Formula	Functional	Remark	E [GPa]
amorphous Si–C–N–H (16 at.% Si, 61 at.% C, 8 at.% N and 15 at.% H, 2.579 g/cc)	ML-r2SCAN+rVV10	a learned potential made the glass	248
amorphous SiAlOxNy (Si:Al = 66:34, O:N = 81:19)	ML-r2SCAN+rVV10	a learned potential made the glass	116
amorphous Si₀.₅₂Na₀.₃₅Ti₀.₁₃O₁.₄₇₅	ML-r2SCAN+rVV10	a learned potential made the glass	55
amorphous Y48Ni27La25 oxide	ML-r2SCAN+rVV10	a learned potential made the glass	96
amorphous Co₀.₉Si₀.₁	ML-r2SCAN meta-GGA	a learned potential made the glass; the modulus is about 15% above a fully relaxed glass's	162
amorphous Ge74Al16B10 oxynitride with 10% N	ML-r2SCAN+rVV10	a learned potential made the glass	60
amorphous Hf62La32Ge6 oxynitride with 67% N	ML-r2SCAN+rVV10	a learned potential made the glass	119
amorphous Al₀.₅₆Ta₀.₃₅Y₀.₀₉O₁.₈₅	ML-r2SCAN+rVV10	a learned potential made the glass	122
amorphous Al₀.₅₆Nb₀.₃Hf₀.₀₉Si₀.₀₅O₁.₈₇	ML-r2SCAN+rVV10	a learned potential made the glass	123
glassy indium zinc barium oxide (Zn/(In+Zn+Ba) = 0.35, Ba/(In+Zn+Ba) = 0.1)	ML-r2SCAN+rVV10	a learned potential made the glass	90
amorphous Hf72H20C8 at 2.402 g/cm³	ML-r2SCAN+rVV10	a learned potential made the glass	121
amorphous Zn42Ta21Si20Bi17 oxide	ML-r2SCAN+rVV10	a learned potential made the glass	76
amorphous In₀.₄₉Zn₀.₄₇Sn₀.₀₄O₁.₂₈	ML-r2SCAN+rVV10	a learned potential made the glass	104
amorphous Ta58W42 oxide	ML-r2SCAN+rVV10	a learned potential made the glass	59
amorphous B₀.₃₇Sc₀.₃₆Ti₀.₂₇O₁.₆₃₅	ML-r2SCAN+rVV10	a learned potential made the glass	99
amorphous Zn₀.₆₉In₀.₁₇Sc₀.₁₄O₁.₁₅₅	ML-r2SCAN+rVV10	a learned potential made the glass	99
amorphous Cu₇H₉W₈₄ (1.953 g/cc)	ML-r2SCAN+rVV10	a learned potential made the glass	208
amorphous Ca55Mg29Ti16 oxide	ML-r2SCAN+rVV10	a learned potential made the glass	86
amorphous Zn₀.₂₉Ga₀.₂₈Al₀.₂₂In₀.₂₁O₁.₃₅₅	ML-r2SCAN+rVV10	a learned potential made the glass	107
amorphous H₄₃Mg₅₇ (1.914 g/cc)	ML-r2SCAN+rVV10	a learned potential made the glass	51.9
amorphous Mo₆₉N₃₁ (2.443 g/cc)	ML-r2SCAN+rVV10	a learned potential made the glass	250
amorphous Ge₁₆Sb₁₄Se₂₆Te₄₄	ML-r2SCAN+rVV10	a learned potential made the glass	18.5
amorphous Ge₄₀S₈Se₃₃Te₁₉	ML-r2SCAN+rVV10	a learned potential made the glass	22.8
amorphous Al₀.₈₂Si₀.₁Bi₀.₀₈O₁.₅₅	ML-r2SCAN+rVV10	a learned potential made the glass	137
amorphous Ge₆₃Si₅Te₃₂	ML-r2SCAN+rVV10	a learned potential made the glass	45.3
amorphous Ga₃₀Ge₃₂Se₃₈	ML-r2SCAN+rVV10	a learned potential made the glass	57
amorphous Te65Ba21Pb14 oxide	ML-r2SCAN+rVV10	a learned potential made the glass	33.1
amorphous Hf₀.₆₉Y₀.₂₁Al₀.₁O₁.₈₄₅	ML-r2SCAN+rVV10	a learned potential made the glass	142
amorphous Al₀.₈₆B₀.₁Y₀.₀₄O₁.₅	ML-r2SCAN+rVV10	a learned potential made the glass	149
amorphous B₄C₈₈Zr₈ (2.551 g/cc)	ML-r2SCAN+rVV10	a learned potential made the glass	328
amorphous H₂₁N₂₄Ta₅₅ (2.802 g/cc)	ML-r2SCAN+rVV10	a learned potential made the glass	312
amorphous Ti₀.₃₇Al₀.₃₂La₀.₃₁O₁.₆₈₅	ML-r2SCAN+rVV10	a learned potential made the glass	105